Machine-learning estimates for real and hypothetical materials (not calculations).

Calculations on MgRhCuAu in F$\bar{4}$3m, No. 216 with ML-DFT (r2SCAN) yield an intensity reflection coefficient at 450 nm of 53.1 %.
Calculations on La$_{4}$Rh$_{7}$Al$_{6}$ in Im$\bar{3}$m, No. 229 with ML-DFT (r2SCAN) yield an intensity reflection coefficient at 450 nm of 51.9 %.
With ML-DFT (r2SCAN), we obtain for HfTiAs in I4/mmm an intensity reflection coefficient at 450 nm of 46.1 %.
With ML-DFT (r2SCAN), we obtain for La$_{5}$YAg$_{6}$ in Immm, No. 71 an intensity reflection coefficient at 450 nm of 46.9 %.
With ML-DFT (r2SCAN), we obtain for Sc$_{2}$PtS in Cmcm, No. 63 an intensity reflection coefficient at 450 nm of 37.2 %.
With ML-DFT (r2SCAN), we obtain for Sc$_{6}$FeCo$_{18}$Pt$_{3}$Rh$_{2}$ in P6$_{3}$/mmc, No. 194 an intensity reflection coefficient at 450 nm of 56.5 %.
With ML-DFT (r2SCAN), we obtain for V$_{3}$W$_{2}$Cr$_{4}$ in P$\bar{3}$m1, No. 164 an intensity reflection coefficient at 450 nm of 58.0 %.
Calculations on MgAs$_{3}$ in R$\bar{3}$m, No. 166 with ML-DFT (r2SCAN) yield an intensity reflection coefficient at 450 nm of 42.7 %.
Calculations on La$_{2}$VS in R$\bar{3}$m, No. 166 with ML-r2SCAN+rVV10 yield an intensity reflection coefficient at 450 nm of 44.0 %.
With ML-DFT (r2SCAN), we obtain for ScTi$_{2}$Al$_{5}$ in P4/mmm, No. 123 an intensity reflection coefficient at 450 nm of 49.8 %.
With ML-DFT (r2SCAN), we obtain for ErZrMg in Pnma an intensity reflection coefficient at 450 nm of 58.6 %.
Calculations on TaTi$_{12}$In$_{3}$ in P4/mmm, No. 123 with ML-DFT (r2SCAN) yield an intensity reflection coefficient at 450 nm of 50.1 %.
With ML-DFT (r2SCAN), we obtain for HfFeTi$_{14}$ in Cmmm, No. 65 an intensity reflection coefficient at 450 nm of 53.0 %.
Calculations on Mg$_{2}$CoIr$_{4}$Ru$_{2}$W$_{2}$ in P3m1, No. 156 with ML-DFT (r2SCAN) yield an intensity reflection coefficient at 450 nm of 58.9 %.
With ML-DFT (r2SCAN), we obtain for Sc$_{6}$InN$_{2}$S$_{3}$ in C2/m, No. 12 an intensity reflection coefficient at 450 nm of 34.5 %.
With ML-DFT (r2SCAN), we obtain for Cu$_{6}$MgRu$_{2}$ in Immm, No. 71 an intensity reflection coefficient at 450 nm of 59.8 %.